Predictions of a model fitted to DFT for possibly hypothetical materials (not simulated directly):

ML-r²SCAN+rVV10 gives P4/nmm ZrS(001) on P63mc AlN(11-20) (remark: this method failed a lab check) a work of separation of 0.94 J/m². ML-r²SCAN+rVV10 gives RbI(100) on top of triclinic HfZrO4(001) [baddeleyite (001)] (remark: this method failed a lab check) a work of separation of 0.50 J/m². ML-r²SCAN+rVV10 predicts that P21/m Ta2Se3(10-1) on C2/c LiTa3O8(010) (remark: this method failed a lab check) has a work of separation of 0.45 J/m². ML-r²SCAN+rVV10 gives InSbS3(001) on top of Ti2AlC(0001) (remark: this method failed a lab check) a work of separation of 3.60 J/m². ML-r²SCAN+rVV10 predicts that P42/nmc ZrO2(101) on P4/mmm CuAu(110) (remark: this method failed a lab check) has a work of separation of 1.14 J/m². ML-r²SCAN+rVV10 predicts that Bi2Al4O9(100) on top of NiFe2O4(100) [spinel (110)] (remark: this method failed a lab check) has a work of separation of 1.12 J/m². ML-r²SCAN+rVV10 predicts that NbAu2(10-11) on top of cubic SrZrO3(100) (remark: this method failed a lab check) has a work of separation of 1.69 J/m². ML-r²SCAN+rVV10 predicts that La2BiO2(101) on top of Nb2O5(001) (remark: this method failed a lab check) has a work of separation of 1.39 J/m². ML-r²SCAN+rVV10 gives Zr(10-10) on top of Tl2PtCl6(111) (remark: this method failed a lab check) a work of separation of 2.86 J/m². ML-r²SCAN+rVV10 gives Sm(0001) on top of InGa3N4(010) [wurtzite (11-20)] (remark: this method failed a lab check) a work of separation of 3.02 J/m². ML-r²SCAN+rVV10 gives InGaO3(10-12) on top of CoAl(110) (remark: this method failed a lab check) a work of separation of 2.51 J/m². ML-r²SCAN+rVV10 gives Sb2Te(0001) on top of YMg(110) (remark: this method failed a lab check) a work of separation of 1.82 J/m². ML-r²SCAN+rVV10 gives Pm-3m SrTiO3(100) on F-43m GaSb(110) (remark: this method failed a lab check) a work of separation of 0.50 J/m². ML-r²SCAN+rVV10 predicts that V2AlC(0001) on top of ZnFe2O4(110) (remark: this method failed a lab check) has a work of separation of 3.62 J/m². ML-r²SCAN+rVV10 gives Tl(10-10) on top of ZrMo2O8(11-1) (remark: this method failed a lab check) a work of separation of 0.53 J/m². ML-r²SCAN+rVV10 predicts that Zr(0001) on top of K2S3(010) (remark: this method failed a lab check) has a work of separation of 3.34 J/m². ML-r²SCAN+rVV10 gives Ni2In3(10-10) on top of Fe2O3(10-11) (remark: this method failed a lab check) a work of separation of 1.65 J/m². ML-r²SCAN+rVV10 gives Y3Ge4(001) on top of ZrOS(100) (remark: this method failed a lab check) a work of separation of 2.01 J/m². ML-r²SCAN+rVV10 predicts that tetragonal ZrO2(001) on top of SiC(100) (F-43m) (remark: this method failed a lab check) has a work of separation of 3.21 J/m². ML-r²SCAN+rVV10 predicts that KAuO2(011) on top of Pd3P2S8(0001) (remark: this method failed a lab check) has a work of separation of 0.18 J/m². ML-r²SCAN+rVV10 predicts that HfSi(110) on top of KI(100), coincidence cell 2 (remark: this method failed a lab check) has a work of separation of 0.50 J/m². ML-r²SCAN+rVV10 gives MgBr2(0001) on top of cubic TaN(100) (remark: this method failed a lab check) a work of separation of 0.36 J/m². ML-r²SCAN+rVV10 predicts that Y4C5(100) on top of SnO(001) (remark: this method failed a lab check) has a work of separation of 0.64 J/m². ML-r²SCAN+rVV10 gives SrGeTeO6(0001) on top of TiSi2(010) (Cmcm), coincidence cell 3 (remark: this method failed a lab check) a work of separation of 1.05 J/m². ML-r²SCAN+rVV10 predicts that ZrTe2(0001) on top of Sc5Si3(10-10) (remark: this method failed a lab check) has a work of separation of 1.50 J/m². ML-r²SCAN+rVV10 gives Pm-3n W(100) on C2/m Cr2O3(100) (remark: this method failed a lab check) a work of separation of 2.85 J/m². ML-r²SCAN+rVV10 gives P42/mcm AgTaF6(001) on R-3m Sr3P2O8(01-12) (remark: this method failed a lab check) a work of separation of 0.93 J/m². ML-r²SCAN+rVV10 predicts that KNO3(11-20) on top of TaO2(110) (remark: this method failed a lab check) has a work of separation of 1.50 J/m². ML-r²SCAN+rVV10 predicts that P213 ZrOS(100) on I4/mmm Rb2CaH4(001) (remark: this method failed a lab check) has a work of separation of 1.22 J/m². ML-r²SCAN+rVV10 predicts that Sc2C(10-10) on top of CdCl2(0001), coincidence cell 2 (remark: this method failed a lab check) has a work of separation of 1.40 J/m². ML-r²SCAN+rVV10 gives SrHfO3(001) on top of YMg(100) (remark: this method failed a lab check) a work of separation of 1.98 J/m². ML-r²SCAN+rVV10 gives Nb2AlC(0001) on top of PbS(100) (remark: this method failed a lab check) a work of separation of 2.96 J/m².